Values estimated by a neural network (not simulated directly)

[ML-DFT-r2SCAN] orthorhombic Cu5Ca12P [Immm]: ΔEf = -0.18 eV/atom
[ML-DFT-r2SCAN] orthorhombic La3SbO3 [Fmmm]: high-frequency relative permittivity = 8.3
[ML-r2SCAN+rVV10] cubic aluminum trifluoride (AlF3) [Pm-3m], (310) surface: valence band maximum below the vacuum level = 10.04 eV
[ML-DFT-r2SCAN] cubic SnLi2P [Fm-3m]: ΔEf = -0.41 eV/atom